# ML estimates for materials that may not exist (not calculations)

[an ML model of a dielectric-dependent hybrid + SOC] interface of Ba0.5Ca0.5TiO3 with sodium tantalate, coherently strained to (001)-oriented KTaO3 (remark: this method failed a lab check): hole barrier from Ba0.5Ca0.5TiO3 into NaTaO3 = 0.34 eV
[an ML model of a dielectric-dependent hybrid + SOC] interface of BiGaO3 with silver niobate, coherently strained to (001)-oriented SrTiO3 (remark: this method failed a lab check): hole barrier from BiGaO3 into AgNbO3 = -0.01 eV
[an ML model of a dielectric-dependent hybrid + SOC] interface of β-Al0.25In0.25Ga1.5O3 with β-Al0.75Ga1.25O3, coherently strained to (010)-oriented β-Al1.5In0.25Ga0.25O3 (remark: this method failed a lab check): hole barrier from β-Al0.25In0.25Ga1.5O3 into β-Al0.75Ga1.25O3 = 0.03 eV
[an ML model of a dielectric-dependent hybrid + SOC] interface of PbZr0.5Ge0.5O3 with strontium zirconate, coherently strained to (001)-oriented SrTiO3 (remark: this method failed a lab check): hole barrier from PbZr0.5Ge0.5O3 into SrZrO3 = 1.22 eV
[an ML model of a dielectric-dependent hybrid + SOC] interface of β-In0.25Ga1.75O3 with β-Al0.75In0.5Ga0.75O3, coherently strained to (001)-oriented β-Ga2O3 (remark: this method failed a lab check): hole barrier from β-In0.25Ga1.75O3 into β-Al0.75In0.5Ga0.75O3 = -0.10 eV
[an ML model of a dielectric-dependent hybrid + SOC] interface of lanthanum scandate with Ba0.5Ca0.5Zr0.25Hf0.75O3, coherently strained to (001)-oriented SrTiO3 (remark: this method failed a lab check): hole barrier from LaScO3 into Ba0.5Ca0.5Zr0.25Hf0.75O3 = 0.57 eV
[an ML model of a dielectric-dependent hybrid + SOC] PbHfO3/BaTiO3 on SrHfO3(001) (remark: this method failed a lab check): hole barrier from PbHfO3 into BaTiO3 = 0.45 eV
[an ML model of a dielectric-dependent hybrid + SOC] KTaO3/LaSc0.5Lu0.5O3 on SrTiO3(001) (remark: this method failed a lab check): hole barrier from KTaO3 into LaSc0.5Lu0.5O3 = -0.61 eV